Estimates, from a fitted model

# ML-estimated work function [electronvolts]; ML-estimated melting point [K]; ML-estimated volume per atom [Å³]
La0.23Sr0.77Ga6 | 3.88 857 20.5
Fe17Ge4 | 4.37 1434 12.04
Co2Ag | 4.45 1388 13.17
Zr0.95Ti0.05C0.91 | 3.88 3481 13.24
PBi1.6Sb0.4Ag4 | 4.41 806 21.5
CsGdGeSe4 | 4.22 1259 31.0
Nb2GeSe4 | 4.59 1452 21.6
HfS1.3Se0.7 | 5.38 1697 23.3
V2SiTe4 | 4.72 1264 25.2
SnZr2 | 3.80 2208 22.0
IrC2 (P-3m1) | 5.26 1752 10.23
SmCo2Sb2 | 4.40 1583 19.11
Al3Ge | 4.29 809 17.67
Ce0.92Ba0.08 | 2.68 852 35.5
YAl3C3 | 3.13 2217 12.47
SiPtS3 | 5.77 1179 20.6
germanous oxide (GeO) | 5.52 1023 15.04
TlBi0.6Sb0.4Te2 | 4.75 890 33.4
EuSe4 | 4.69 965 26.5
Er9S27Y10 | 4.37 1807 22.6
La0.9Ca0.1O6 | 5.13 726 15.43
AuCu5MgCe | 3.70 1177 15.87
CdNiSeF | 4.96 1117 16.42
LiSr2AlMn4O8 (C2/c) | 3.70 1699 12.55
NaCo2As2 | 2.66 1168 16.61
Tl2Yb | 3.56 1025 27.6
Yb0.08Zr0.92 | 3.62 1659 23.8
Gd0.4Lu0.6 | 3.23 1643 30.5
ZrK3AsSe5 | 4.01 1056 29.8
DyO2 | 4.64 2452 12.64
Co0.3Pt0.7 | 5.33 1718 13.97
ZrCl12 | 5.87 322 28.3